* CdS(0001)/WB interface: ML-r²SCAN with HSE06 band edges (remark: this method failed a lab check) n-type Schottky barrier height 0.17 eV
* Cd3MgTe4 (space group P-43m): ML-r²SCAN and r²SCAN+rVV10 ε_s 9.5
* monoclinic TaCu2InS4 (space group C2/c, #15): ML-HSE06, on the structure from r²SCANh ion-clamped dielectric constant from the HSE06 hybrid functional 7.21
* triclinic BaWP2O8 (111) (space group P-1, #2), from the bulk band edges: ML-DFT-HSE06 valence band maximum below the vacuum level 6.11 eV
* glassy S-Ge-Se (36 at.% Ge and 17 at.% Se, balance S): ML-r²SCAN+D3 (remark: a learned potential made the glass) form. energy -0.24 eV per atom
* glassy Te-Se-Si (19 at.% Se and 16 at.% Si, balance Te): ML-r²SCAN with HSE06's shift (remark: a learned potential made the glass; this method failed a lab check) predicted Tauc optical gap 0.79 eV
* CoSn(0001)/ScN(100) interface: ML-r²SCAN+rVV10 (remark: this method failed a lab check) W_sep 1.93 J m-2
* triclinic Tb3PoTe2O9F3 (space group P-1, #2): ML-DFT-HSE06 (remark: without LO-TO splitting) top zone-centre optical mode 813 cm-1
* tetragonal W2AgCuY4La4Se4 (space group P4mm, #99): ML-r²SCAN+rVV10 predicted band gap 0.00 eV
* cubic ZnCd2P2Pd10Au7 (space group Pn-3, #201): ML-DFT-r2SCAN direction-averaged coefficient of linear thermal expansion (CLTE) at 300 K 15.1 ppm/°C
* amorphous Al53Si33P14 oxide: ML-DFT-r2SCAN (remark: a learned potential made the glass) static dielectric constant 5.50
* monoclinic Au11CuLa (31-1) (space group C2/m, #12): ML-DFT-r2SCAN surface energy per unit area 0.94 J m-2